# ML estimates (not calculations)

[ML-r2SCAN+rVV10 with HSE06 band edges] rhombohedral NaInSe2(10-14)/orthorhombic Si2N2O(100) heterojunction: valence band offset of the film with respect to the substrate = 1.56 eV
[ML-r2SCAN+rVV10 with HSE06 band edges] C2/c BiO2(100) on R-3c Al2O3(0001), fit 2: valence band offset of the film with respect to the substrate = 0.12 eV
[ML-r2SCAN+rVV10 with HSE06 band edges] P21/c Ca3WO6(10-1) on I41/amd HfSiO4(101): valence band offset of the film with respect to the substrate = 0.43 eV
[ML-r2SCAN+rVV10 with HSE06 band edges] Fd-3m ZnAl2O4(110) on P63mc ZnO(11-20): valence band offset of the film with respect to the substrate = -0.65 eV
[ML-r2SCAN+rVV10 with HSE06 band edges] orthorhombic GdAlO3(100)/rhombohedral BaSnF6(01-12) heterojunction (remark: 4f levels left out): valence band offset of the film with respect to the substrate = 3.39 eV
[ML-r2SCAN+rVV10 with HSE06 band edges] monoclinic Y2MoO6(010)/rhombohedral LaAlO3(11-20) heterojunction: valence band offset of the film with respect to the substrate = -0.15 eV
[ML-r2SCAN+rVV10 with HSE06 band edges] Pm-3m KMgF3(100) on F-43m InSb(100), fit 2: valence band offset of the film with respect to the substrate = -5.64 eV
[ML-r2SCAN+rVV10 with HSE06 band edges] orthorhombic GdScO3(110)/tetragonal InGaAs2(100) [zincblende (110)] heterojunction (remark: 4f levels left out): valence band offset of the film with respect to the substrate = -2.73 eV
[ML-r2SCAN+rVV10 with HSE06 band edges] tetragonal Si3Ge(112) [diamond structure (110)]/hexagonal GaN(11-20) heterojunction: valence band offset of the film with respect to the substrate = 2.03 eV
[ML-r2SCAN+rVV10 with HSE06 band edges] orthorhombic CaZrO3(010)/cubic BaSnO3(100) heterojunction, coincidence cell 3: valence band offset of the film with respect to the substrate = -0.03 eV
[ML-r2SCAN+rVV10 with HSE06 band edges] cubic Cu3NbS4(110)/tetragonal CaO2(001) heterojunction: valence band offset of the film with respect to the substrate = 1.48 eV
[ML-r2SCAN+rVV10 with HSE06 band edges] tetragonal KGa3(112)/rhombohedral RbHoSe2(0001) heterojunction (remark: 4f levels left out): valence band offset of the film with respect to the substrate = 1.00 eV
[ML-r2SCAN+rVV10 with HSE06 band edges] hexagonal InN(11-20)/orthorhombic Ca2Sn(100) heterojunction: valence band offset of the film with respect to the substrate = -1.51 eV
[ML-r2SCAN+rVV10 with HSE06 band edges] tetragonal Ba2HfS4(001)/orthorhombic Si2N2O(110) heterojunction, coincidence cell 2: valence band offset of the film with respect to the substrate = 0.67 eV
[ML-r2SCAN+rVV10 with HSE06 band edges] F-43m GaSb(110) on P42/mnm MgF2(110): valence band offset of the film with respect to the substrate = 6.68 eV
[ML-r2SCAN+rVV10 with HSE06 band edges] hexagonal K3Bi(0001)/orthorhombic LaRhO3(001) heterojunction, coincidence cell 2: valence band offset of the film with respect to the substrate = 0.85 eV
[ML-r2SCAN+rVV10 with HSE06 band edges] orthorhombic PbBr2(001)/tetragonal CuInS2(110) heterojunction: valence band offset of the film with respect to the substrate = -1.72 eV
[ML-r2SCAN+rVV10 with HSE06 band edges] cubic FeSi(110)/trigonal MgI2(0001) heterojunction: valence band offset of the film with respect to the substrate = 1.36 eV
[ML-r2SCAN+rVV10 with HSE06 band edges] F-43m ScNiBi(110) on R-3m KErTe2(0001) (remark: 4f levels left out): valence band offset of the film with respect to the substrate = 0.15 eV
[ML-r2SCAN+rVV10 with HSE06 band edges] orthorhombic CoAsS(010)/hexagonal WS2(0001) heterojunction: valence band offset of the film with respect to the substrate = -0.74 eV
[ML-r2SCAN+rVV10 with HSE06 band edges] hexagonal GaN(11-20)/cubic NbRuSb(110) heterojunction: valence band offset of the film with respect to the substrate = -1.60 eV
[ML-r2SCAN+rVV10 with HSE06 band edges] cubic LiBr(100)/trigonal BaSb2O6(10-12) heterojunction: valence band offset of the film with respect to the substrate = 1.60 eV
[ML-r2SCAN+rVV10 with HSE06 band edges] tetragonal SrO2(001)/cubic KBr(100) heterojunction: valence band offset of the film with respect to the substrate = 0.78 eV
[ML-r2SCAN+rVV10 with HSE06 band edges] P42/mnm TiO2(100) on Fm-3m NaF(100): valence band offset of the film with respect to the substrate = 1.15 eV
[ML-r2SCAN+rVV10 with HSE06 band edges] cubic CdS(110)/triclinic Nb2Se9(010) heterojunction: valence band offset of the film with respect to the substrate = -0.81 eV
[ML-r2SCAN+rVV10 with HSE06 band edges] Pnma LaAsTe(101) on R-3m CuGaO2(11-20): valence band offset of the film with respect to the substrate = 1.29 eV
[ML-r2SCAN+rVV10 with HSE06 band edges] monoclinic BiO2(100)/orthorhombic Ag5SbS4(010) heterojunction: valence band offset of the film with respect to the substrate = -0.73 eV
[ML-r2SCAN+rVV10 with HSE06 band edges] orthorhombic AlGaN2(100) [wurtzite (11-20)]/trigonal La2O2S(0001) heterojunction, coincidence cell 2: valence band offset of the film with respect to the substrate = 0.45 eV
[ML-r2SCAN+rVV10 with HSE06 band edges] Fm-3m SnF3(100) on 4H SiC(10-10): valence band offset of the film with respect to the substrate = -1.14 eV
[ML-r2SCAN+rVV10 with HSE06 band edges] tetragonal MnF2(110)/ferroelectric orthorhombic HfO2(110) heterojunction: valence band offset of the film with respect to the substrate = 1.18 eV
[ML-r2SCAN+rVV10 with HSE06 band edges] cubic Si(111)/monoclinic Zn3Mo2O9(001) heterojunction: valence band offset of the film with respect to the substrate = 2.65 eV
[ML-r2SCAN+rVV10 with HSE06 band edges] cubic CaO(100)/monoclinic Ga2O3(100) heterojunction: valence band offset of the film with respect to the substrate = 1.17 eV